Machine-learning estimates for real and hypothetical materials (not first-principles results)

YGeW<sub>2</sub>N<sub>2</sub> (I4/mmm, no. 139) was studied in ML-r²SCAN, where its average interband dielectric loss factor ε″ over the 800–2500 nm band equals 18.4.

Within ML-r²SCAN, RhIrAl (P3m1, no. 156) is found to have an average interband dielectric loss factor ε″ over the 800–2500 nm band of 34.1.

Y<sub>8</sub>Bi<sub>4</sub>P<sub>3</sub>S (R-3m, no. 166) was studied in ML-r²SCAN, where its average interband dielectric loss factor ε″ over the 800–2500 nm band equals 6.9.

Within ML-r²SCAN, SnZrSe<sub>3</sub> (P2<sub>1</sub>/m, no. 11) is found to have an average interband dielectric loss factor ε″ over the 800–2500 nm band of 5.6.

NiPdSb (P4/nmm) was studied in ML-r²SCAN, where its average interband dielectric loss factor ε″ over the 800–2500 nm band equals 22.8.

Zr<sub>2</sub>MoAu (P2<sub>1</sub>/m, no. 11) was studied in ML-r²SCAN, where its average interband dielectric loss factor ε″ over the 800–2500 nm band equals 40.7.

Pt<sub>4</sub>GaBi<sub>5</sub> (C2/m, no. 12) was studied in ML-r²SCAN, where its average interband dielectric loss factor ε″ over the 800–2500 nm band equals 45.3.

Within ML-r²SCAN, In<sub>3</sub>Pd<sub>4</sub> (R-3, no. 148) is found to have an average interband dielectric loss factor ε″ over the 800–2500 nm band of 32.8.